Values estimated by a neural network for real and hypothetical materials

ML-DFT (r2SCAN) predicts that Ba4Nb14O23 [Cmmm] has a volume-normalised absorption cross-section of a small spherical particle in water over 400–700 nm of 18.0 μm²/μm³.

ML-DFT (r2SCAN) predicts that Sc4Mg3Zr [No. 123] has a volume-normalised absorption cross-section of a small spherical particle in water over 400–700 nm of 22.2 μm²/μm³.

ML-DFT (r2SCAN) gives BaCaMg6 [No. 38] a volume-normalised absorption cross-section of a small spherical particle in water over 400–700 nm of 25.8 μm²/μm³.

ML-DFT (r2SCAN) predicts that Mg3Sc5SnIr6Pt6 [No. 71] has a volume-normalised absorption cross-section of a small spherical particle in water over 400–700 nm of 17.8 μm²/μm³.

ML-DFT (r2SCAN) predicts that Fe5AlGa [No. 123] has a volume-normalised absorption cross-section of a small spherical particle in water over 400–700 nm of 16.8 μm²/μm³.

ML-DFT (r2SCAN) gives Ca3Mn3Al6Si6W4 [P-6m2] a volume-normalised absorption cross-section of a small spherical particle in water over 400–700 nm of 11.9 μm²/μm³.

ML-DFT (r2SCAN) gives Cr2AlSb3 [No. 12] a volume-normalised absorption cross-section of a small spherical particle in water over 400–700 nm of 10.3 μm²/μm³.

ML-DFT (r2SCAN) gives Hf3Sc4NbCo16 [No. 147] a volume-normalised absorption cross-section of a small spherical particle in water over 400–700 nm of 12.3 μm²/μm³.

ML-r²SCAN+rVV10 gives Lu3SbAs2 [P-3m1] a volume-normalised absorption cross-section of a small spherical particle in water over 400–700 nm of 11.5 μm²/μm³.

ML-DFT (r2SCAN) predicts that VPtB3 [Cmcm] has a volume-normalised absorption cross-section of a small spherical particle in water over 400–700 nm of 13.2 μm²/μm³.

ML-DFT (r2SCAN) gives PdInGa4 [No. 12] a volume-normalised absorption cross-section of a small spherical particle in water over 400–700 nm of 7.89 μm²/μm³.

ML-DFT (r2SCAN) gives Bi3S4 [No. 139] a volume-normalised absorption cross-section of a small spherical particle in water over 400–700 nm of 8.42 μm²/μm³.

ML-DFT (r2SCAN) gives Nb6Cr5Mn [Immm] a volume-normalised absorption cross-section of a small spherical particle in water over 400–700 nm of 8.35 μm²/μm³.

ML-DFT (r2SCAN) gives Y2ZnAl [No. 11] a volume-normalised absorption cross-section of a small spherical particle in water over 400–700 nm of 24.8 μm²/μm³.

ML-DFT (r2SCAN) predicts that Nb3MnB2 [No. 194] has a volume-normalised absorption cross-section of a small spherical particle in water over 400–700 nm of 11.3 μm²/μm³.

ML-DFT (r2SCAN) predicts that Ti4C2Ge [Cmcm] has a volume-normalised absorption cross-section of a small spherical particle in water over 400–700 nm of 12.5 μm²/μm³.